Surrogate-model predictions

4H-silicon carbide, defect pair of arsenic on the silicon site and palladium on the silicon site (AsSi–PdSi) / ML-HSE (remark: shallow levels aren't counted) / transition level above valence band (0/-1): 2 eV
monoclinic gallium(III) oxide, defect pair of arsenic on the oxygen site and lithium on the gallium site (AsO–LiGa) / ML-HSE (remark: shallow levels aren't counted) / transition level below conduction band (-2/-3): 0.3 eV
tin dioxide (P4_2/mnm, #136), vacancy-mediated arsenic diffusion on the oxygen sublattice, rutile, 1+ charge state / surrogate r²SCAN / migration barrier: 2.56 eV
wurtzite gallium nitride, defect pair of bromine on the nitrogen site and tungsten on the gallium site (BrN–WGa) / estimated HSE / binding energy (positive if they attract) (Fermi level at mid-gap): -1.02 eV
ordered Hf0.5Zr0.5O2 (Pc, #7), defect pair of carbon on the hafnium site and zinc on the hafnium site (CHf–ZnHf), atomically ordered alloy / estimated HSE (remark: shallow levels aren't counted) / transition level above valence band (-4/-6): 5.29 eV
magnesium oxide (Fm-3m, #225), vacancy-mediated silver diffusion on the magnesium sublattice, rock-salt, 3- charge state / estimated HSE / migration barrier: 1.93 eV
2H-molybdenum disulphide (P6_3/mmc, #194), defect pair of aluminum on the molybdenum site and iodine on the sulfur site (AlMo–IS) / estimated HSE (remark: shallow levels aren't counted) / transition level above valence band (-1/-2): 0.64 eV
diamond-cubic germanium, defect pair of substitutional gallium and the nitrogen interstitial (Ga_Ge–N_i) / ML-predicted HSE / binding energy (positive if they attract) (Ga_Ge(-1) + N_i(+1) → Ga_Ge–N_i(0)): 0.75 eV
BeO (P63mc), P migration by the interstitial mechanism, wurtzite, charge +5 / estimated HSE / migration barrier: 3.65 eV
Si (Fd-3m), vanadium migration by the vacancy mechanism, diamond-cubic, on Si's site, paired with a vacancy of Si, charge -1 / estimated HSE / migration barrier: 1.8 eV
zinc-blende SiGe (F-43m), B on Ge's site next to N on Si's site, an ordered alloy / ML-HSE / binding energy (positive if they attract) (B_Ge(-1) + N_Si(0) → B_Ge–N_Si(-1)): -0.11 eV
bixbyite indium(III) oxide, defect pair of beryllium on the indium site and the lithium interstitial (Be_In–Li_i) / ML-predicted HSE / binding energy (positive if they attract) (Be_In(0) + Li_i(+1) → Be_In–Li_i(+1)): 0.57 eV
zinc telluride (F-43m, #216), migration of the chromium interstitial, zinc-blende, neutral charge state / ML-estimated r²SCAN / migration barrier: 0.63 eV
monoclinic zirconium dioxide, defect pair of indium on the zirconium site and the fluorine interstitial (In_Zr–F_i) / surrogate HSE (remark: shallow levels aren't counted) / transition level above valence band (0/-2): 1.69 eV
TiSi2 (Fddd), Pd migration by the vacancy mechanism, C54, on Si's site, paired with a vacancy of Si / surrogate r²SCAN / migration barrier: 1.41 eV
cubic calcium fluoride, defect pair of magnesium on the calcium site and the lithium interstitial (Mg_Ca–Li_i) / ML-HSE (remark: shallow levels aren't counted) / transition level above valence band (+1/0): 8.56 eV
cubic gallium antimonide, defect pair of lanthanum on the gallium site and the hydrogen interstitial (La_Ga–H_i) / ML-estimated HSE / binding energy (positive if they attract) (La_Ga(0) + H_i(+1) → La_Ga–H_i(+1)): 0.3 eV
rutile germania, defect pair of the cobalt interstitial and the cobalt interstitial (Co_i–Co_i) / ML-predicted HSE (remark: shallow levels aren't counted) / transition level above valence band (+3/+2): 1.89 eV
h-BN (P63/mmc), Si on B's site next to interstitial Ni / ML-predicted HSE (remark: shallow levels aren't counted) / transition level above valence band (0/-1): 3.86 eV
copper(I) oxide (Pn-3m, #224), defect pair of chlorine on the oxygen site and chlorine on the oxygen site (ClO–ClO) / ML-predicted HSE (remark: shallow levels aren't counted) / transition level above valence band (+2/0): 0.86 eV
hafnia (Pca2_1, #29), defect pair of nitrogen on the oxygen site and the potassium interstitial (N_O–K_i) / estimated HSE / binding energy (positive if they attract) (between neutral defects): 4.16 eV
alpha-quartz silica, defect pair of fluorine on the oxygen site and the lithium interstitial (F_O–Li_i) / ML-predicted HSE / binding energy (positive if they attract) (between neutral defects): 4.28 eV
wurtzite zinc oxide, defect pair of phosphorus on the zinc site and interstitial zinc (P_Zn–Zn_i) / surrogate HSE / binding energy (positive if they attract) (Fermi level at the conduction band's bottom): -0.42 eV
zinc-blende gallium arsenide, defect pair of selenium on the arsenic site and titanium on the gallium site (SeAs–TiGa) / ML-HSE (remark: shallow levels aren't counted) / transition level above valence band (+1/0): 1.33 eV
zinc-blende CdTe (F-43m), Al on Cd's site next to interstitial O / ML-HSE / binding energy (positive if they attract) (between neutral defects): 0.36 eV
zinc-blende ZnSe, defect pair of aluminum on the zinc site and niobium on the zinc site (AlZn–NbZn) / estimated HSE / binding energy (positive if they attract) (Al_Zn(+1) + Nb_Zn(0) → Al_Zn–Nb_Zn(+1)): 0.12 eV
wurtzite AlN (P63mc), Fe on Al's site next to Ga on Al's site / ML-HSE (remark: shallow levels aren't counted) / transition level above valence band (0/-1): 3.39 eV
β-silicon nitride, defect pair of carbon on the nitrogen site and magnesium on the silicon site (CN–MgSi) / ML-estimated HSE (remark: shallow levels aren't counted) / transition level above valence band (+2/+1): 0.76 eV
zinc-blende AlAs (F-43m), Ti on Al's site next to interstitial Be / ML-HSE / binding energy (positive if they attract) (Ti_Al(+1) + Be_i(0) → Ti_Al–Be_i(+1)): 0.8 eV
zinc-blende indium phosphide (F-43m, #216), defect pair of magnesium on the indium site and tungsten on the indium site (MgIn–WIn) / ML-HSE / binding energy (positive if they attract) (Mg_In(-1) + W_In(+1) → Mg_In–W_In(0)): 0.31 eV
Al2O3 (C2/m), Lu migration by the interstitial mechanism, θ-phase, charge +1 / ML-predicted HSE / migration barrier: 1.52 eV
diamond (carbon), defect pair of the manganese interstitial and the nickel interstitial (Mn_i–Ni_i) / estimated HSE (remark: shallow levels aren't counted) / transition level above valence band (+3/+2): 0.19 eV